Estimates for ideal, clean interfaces

With ML-predicted r2SCAN+rVV10, we obtain for the CsCl-type ErMg (110)/D0a Cu3Al (100) interface a work of separation of 2.8 J/m². Calculations on the α-Al (110)/hexagonal Ru (0001) interface with ML-predicted r2SCAN+rVV10 yield a work of separation of 3.8 J/m². Calculations on the face-centered cubic Au (100)/cubic ThN (100) interface with ML-predicted r2SCAN+rVV10 yield a work of separation of 2.6 J/m². Calculations on the interface between Zn (0001) and cubic perovskite-structured KTaO3 (110) with ML-predicted r2SCAN+rVV10 (remark: this method failed a lab check: a work of adhesion's change between two substrates) yield a work of separation of 0.6 J/m². Calculations on the cubic HfO2 (110)/trigonal Te (10-10) interface with ML-predicted r2SCAN+rVV10 yield a work of separation of 0.5 J/m². Calculations on P63/mcm Zr5Al3C(10-10) on Fd-3m CoCr2O4(110) with ML-predicted r2SCAN+rVV10 (remark: this method failed a lab check: work of separation) yield a work of separation of 3.3 J/m². Calculations on the B2 NdZn (100)/orthorhombic HfGeTe4 (010) interface with ML-predicted r2SCAN+rVV10 (remark: this method failed a lab check: work of separation) yield a work of separation of 1.6 J/m². With ML-predicted r2SCAN+rVV10, we obtain for the α-Ti3AlC2 (0001)/CsCl-type HoMg (100) interface a work of separation of 2.8 J/m². Calculations on the bct In (101)/tetragonal BaWO4 (001) interface with ML-predicted r2SCAN+rVV10 (remark: this method failed a lab check: work of separation) yield a work of separation of 0.4 J/m². Calculations on the rhombohedral RbIO3 (11-20)/trigonal CaCd2P2 (0001) interface with ML-predicted r2SCAN+rVV10 yield a work of separation of 0.5 J/m². Calculations on the orthorhombic CoB (001)/B1 KI (110) interface with ML-predicted r2SCAN+rVV10 (remark: this method failed a lab check: work of separation) yield a work of separation of 0.7 J/m². With ML-predicted r2SCAN+rVV10, we obtain for P6222 TaGe2(10-11) on Im-3m Na(110) a work of separation of 1.4 J/m². With ML-predicted r2SCAN+rVV10, we obtain for the orthorhombic TiGe2 (010)/cubic FeSi (110) interface (remark: this method failed a lab check: work of separation) a work of separation of 2.8 J/m². Calculations on the L12-ordered CuAu3 (111)/delafossite PtCoO2 (0001) interface with ML-predicted r2SCAN+rVV10 yield a work of separation of 4.3 J/m². Calculations on the C49 HfGe2 (010)/A15 Nb3Au (100) interface with ML-predicted r2SCAN+rVV10 yield a work of separation of 4 J/m². With ML-predicted r2SCAN+rVV10, we obtain for the face-centered cubic Au (100)/inverse perovskite Ti3InN (100) interface a work of separation of 3.5 J/m². With ML-predicted r2SCAN+rVV10, we obtain for the hcp Er (10-10)/cubic La (110) interface a work of separation of 1.9 J/m². Calculations on the tetragonal TaRu (110)/monazite-type LaVO4 (010) interface with ML-predicted r2SCAN+rVV10 (remark: this method failed a lab check: work of separation) yield a work of separation of 2 J/m². Calculations on the hexagonal Zr5Si3 (10-10)/orthorhombic Pd3B (001) interface with ML-predicted r2SCAN+rVV10 yield a work of separation of 4.2 J/m². With ML-predicted r2SCAN+rVV10, we obtain for the bct In (110)/B2 TbZn (110) interface a work of separation of 1.8 J/m². With ML-predicted r2SCAN+rVV10, we obtain for the cubic CaO (100)/cubic SrF2 (111) interface a work of separation of 0.7 J/m². With ML-predicted r2SCAN+rVV10, we obtain for Im-3m Ra(100) on R-3c Cr2O3(01-12) (remark: this method failed a lab check: work of separation) a work of separation of 1.4 J/m². Calculations on the tetragonal V8N (100)/L12-ordered CuAu3 (100) interface with ML-predicted r2SCAN+rVV10 yield a work of separation of 4.3 J/m². With ML-predicted r2SCAN+rVV10, we obtain for Pm-3n Cr3Si(100) on P63/mmc MnSb(10-10) a work of separation of 2.9 J/m². With ML-predicted r2SCAN+rVV10, we obtain for Cmcm BaPd(010) on I-42m Cu2CdSnTe4(001) (remark: this method failed a lab check: work of separation) a work of separation of 1.7 J/m². With ML-predicted r2SCAN+rVV10, we obtain for the hexagonal Ti (0001)/rhombohedral Ni3Se2 (10-11) interface a work of separation of 3.4 J/m². With ML-predicted r2SCAN+rVV10, we obtain for the β-MoTe2 (001)/cubic ScNiSb (110) interface (remark: this method failed a lab check: work of separation) a work of separation of 0.8 J/m². Calculations on P2/c ScTaO4(110) on R-3c LaAlO3(10-14) with ML-predicted r2SCAN+rVV10 yield a work of separation of 2.2 J/m². With ML-predicted r2SCAN+rVV10, we obtain for the interface between Cu (111) and cubic perovskite-structured KMgF3 (110) (remark: this method failed a lab check: a work of adhesion's change between two substrates) a work of separation of 0.5 J/m². With ML-predicted r2SCAN+rVV10, we obtain for the cementite-type Cr3C (001)/rhombohedral RbLuS2 (0001) interface (remark: this method failed a lab check: work of separation) a work of separation of 0.5 J/m². With ML-predicted r2SCAN+rVV10, we obtain for I4/mcm TiSb2(110) on Fm-3m Au(100) a work of separation of 2.2 J/m². Calculations on R-3c Ba3W2O9(01-12) on Cc Cu2GeS3(010) with ML-predicted r2SCAN+rVV10 yield a work of separation of 0.7 J/m².